- Y0.5Bi0.5ScO3/La0.5Bi0.5Al0.25Sc0.75O3 on AgTaO3(001): an ML model of a dielectric-dependent hybrid + SOC (remark: this method failed a lab check) electron barrier from the first layer into the second -0.67 eV
- CaxPb1−xZrO3 (x = 0.5)/BaxSr1−xHfO3 (x = 0.5) heterojunction (substrate: GdScO3(001)): an ML model of a dielectric-dependent hybrid + SOC (remark: this method failed a lab check) electron barrier from the first layer into the second 0.06 eV
- β-In0.5Ga1.5O3/β-Al0.25Ga1.75O3 on β-AlGaO3(010): an ML model of a dielectric-dependent hybrid + SOC (remark: this method failed a lab check) electron barrier from the first layer into the second 0.86 eV
- SrSnO3/La0.5Y0.5Al0.25Lu0.75O3 heterojunction (substrate: KTaO3(001)): an ML model of a dielectric-dependent hybrid + SOC (remark: this method failed a lab check) electron barrier from the first layer into the second 3.16 eV
- β-AlInxGa1−xO3 (x = 0.25)/β-Ga2O3 heterojunction (substrate: β-Al0.25In0.25Ga1.5O3(001)): an ML model of a dielectric-dependent hybrid + SOC (remark: this method failed a lab check) electron barrier from the first layer into the second -0.54 eV
- CaSnO3/BaSnO3 heterojunction (substrate: LaInO3(001)): an ML model of a dielectric-dependent hybrid + SOC (remark: this method failed a lab check) electron barrier from the first layer into the second -1.03 eV
- LaAlxSc1−xO3 (x = 0.75)/LaLuO3 heterojunction (substrate: KTaO3(001)): an ML model of a dielectric-dependent hybrid + SOC (remark: this method failed a lab check) electron barrier from the first layer into the second 0.96 eV
- KxNa1−xNbO3 (x = 0.5)/SrGeO3 heterojunction (substrate: NaSbO3(001)): an ML model of a dielectric-dependent hybrid + SOC (remark: this method failed a lab check) electron barrier from the first layer into the second -0.67 eV